# Values estimated by a neural network for known or invented materials (not calculations)

1. amorphous Ti57Zr7C36 alloy (ρ = 2.650 g/cm³): ML-r²SCAN+rVV10 (remark: a learned potential made the glass) formation energy -0.29 eV/atom
2. bilayer Zr5H2Se4: ML-r²SCAN+rVV10 (remark: this method failed a lab check) work of separation 0.433 J/m²
3. a-SiO2/a-HfO2 (oxide layer: 75% V + 25% Ce): ML-r2SCAN (remark: a learned potential made the glass; this method failed a lab check; the HfO2 is largely crystalline) threshold shift -0.356 V
4. Pt(100)–1L GaS interface: ML-r²SCAN+rVV10 with HSE06 band edges (remark: this method failed a lab check) electron barrier 1.11 eV